TiCu2Al contact to InAlAs2(110) by ML-r²SCAN → specific interfacial energy 1.0 J m⁻²
ErPt2 contact to β-Ga2O3(100) by ML-r²SCAN → specific interfacial energy -1.7 J m⁻²
Zn contact to InGaAs2(001) by ML-r²SCAN → specific interfacial energy 0.5 J m⁻²
ScSi contact to CdTe(001) by ML-r²SCAN → specific interfacial energy 0.0 J m⁻²
ScPd2Ga contact to GaN(0001) by ML-r²SCAN → specific interfacial energy 0.9 J m⁻²
Sc3RuC4 contact to Ga2AsP(110) by ML-r²SCAN → specific interfacial energy -0.1 J m⁻²
CoSi contact to AlAs(110) by ML-r²SCAN → specific interfacial energy 1.9 J m⁻²
MgCu2 contact to InAlP2(001) by ML-r²SCAN → specific interfacial energy 0.3 J m⁻²
YIr contact to 4H-SiC(0001) by ML-r²SCAN → specific interfacial energy 1.3 J m⁻²
Fe3Si on GaN(000-1) by ML-r²SCAN → specific interfacial energy 2.4 J m⁻²
SrSi contact to InGaP2(001) by ML-r²SCAN → specific interfacial energy -0.6 J m⁻²
ScRu contact to InAlP2(110) by ML-r²SCAN → specific interfacial energy -0.7 J m⁻²
TiIr on Si(110) by ML-r²SCAN → specific interfacial energy 0.3 J m⁻²
LaGa2 contact to GaN(000-1) by ML-r²SCAN → specific interfacial energy 1.1 J m⁻²
TiNi2Ga contact to Ge(110) by ML-r²SCAN → specific interfacial energy 0.7 J m⁻²
Ni contact to Ge(110) by ML-r²SCAN → specific interfacial energy 0.3 J m⁻²
Pt3Zn on Si(111), with segregated Al by ML-r²SCAN → specific interfacial energy -1.5 J m⁻²
VPd3 contact to InGaP2(001) by ML-r²SCAN → specific interfacial energy -0.1 J m⁻²
LaIr2 contact to F-terminated diamond(100) by ML-r²SCAN → specific interfacial energy -2.5 J m⁻²
ZrGe on Ge(111) by ML-r²SCAN → specific interfacial energy 0.9 J m⁻²
CoGa on c-BN(001) by ML-r²SCAN → specific interfacial energy 4.1 J m⁻²
Au2Pb contact to InGaP2(110) by ML-r²SCAN → specific interfacial energy 0.4 J m⁻²
MoNi3 contact to CdS(0001) by ML-r²SCAN → specific interfacial energy 0.9 J m⁻²
Dy contact to 3C-SiC(100) by ML-r²SCAN → specific interfacial energy 0.8 J m⁻²